# ML estimates for materials that may not exist (not calculations)

ML-r2SCAN+rVV10 with HSE06 band edges run on InGa3N4(010) [wurtzite (11-20)]/GeS(100) heterostructure finished: valence band discontinuity ΔEv (positive if higher in the film) = -1.15 eV
ML-r2SCAN+rVV10 with HSE06 band edges run on Cu2ZnGeS4(110)/LaP(100) heterostructure finished: valence band discontinuity ΔEv (positive if higher in the film) = -0.86 eV
ML-r2SCAN+rVV10 with HSE06 band edges run on Sr4P2O(001)/BaSrTi2O6(110) [perovskite (100)] heterostructure finished: valence band discontinuity ΔEv (positive if higher in the film) = 2.84 eV
ML-r2SCAN+rVV10 with HSE06 band edges run on Cmc21 SrBi2Ta2O9(100) on Pn-3m Ag2O(110), fit 3 finished: valence band discontinuity ΔEv (positive if higher in the film) = -1.86 eV
ML-r2SCAN+rVV10 with HSE06 band edges run on Cmce BaSiN2(010) on P63/mmc YCuO2(10-10) finished: valence band discontinuity ΔEv (positive if higher in the film) = 2.49 eV
ML-r2SCAN+rVV10 with HSE06 band edges run on Fm-3m AgBr(100) on I4/mmm K2MgH4(001) finished: valence band discontinuity ΔEv (positive if higher in the film) = 0.96 eV
ML-r2SCAN+rVV10 with HSE06 band edges run on P63/mmc MoTe2(0001) on Pbcm TlF(001) finished: valence band discontinuity ΔEv (positive if higher in the film) = 1.22 eV
ML-r2SCAN+rVV10 with HSE06 band edges run on MgAl2O4(100)/MoO3(100) heterostructure finished: valence band discontinuity ΔEv (positive if higher in the film) = 0.61 eV